Estimated by a model fitted to DFT

compound  symmetry  system  functional  result
baddeleyite (ZrO2)  -  Ca substituting for Zr complexed with Ni substituting for Zr  ML-DFT-HSE06  binding energy of the complex (isolated defects minus complex) for neutral pair from neutral constituents 0.99 eV
Pt  -  P–vacancy pair moving on the Pt sublattice  estimated DFT-r2SCAN  migration barrier 0.65 eV
4H-SiC  -  Cl substituting for Si complexed with In substituting for C  surrogate DFT-HSE06  binding energy of the complex (isolated defects minus complex) for Cl(Si)′ + In(C)′ ⇌ (Cl(Si)–In(C))′′ 1.49 eV
SnO2  P4_2/mnm, No. 136  diffusion of interstitial Mn, rutile, 4+ charge state  ML-predicted DFT-HSE06  migration barrier 1.14 eV
AlN  -  C substituting for N complexed with a N self-interstitial  surrogate DFT-HSE06  binding energy of the complex (isolated defects minus complex) for C(N)′ + N(i)× ⇌ (C(N)–N(i))′ 0.85 eV
monoclinic HfO2  P21/c  Se on O's site next to Zr on Hf's site  ML-predicted DFT-HSE06  binding energy of the complex (isolated defects minus complex) for Se(O)•••••• + Zr(Hf)× ⇌ (Se(O)–Zr(Hf))•••••• -0.06 eV
β-Ga2O3  -  Mg substituting for Ga complexed with a Co interstitial  ML-predicted DFT-HSE06  binding energy of the complex (isolated defects minus complex) for Fermi energy at the conduction band edge 0.62 eV
GaN  -  Fe substituting for Ga complexed with Nb substituting for Ga  ML-DFT-HSE06  binding energy of the complex (isolated defects minus complex) for Fe(Ga)× + Nb(Ga)× ⇌ (Fe(Ga)–Nb(Ga))× 0.69 eV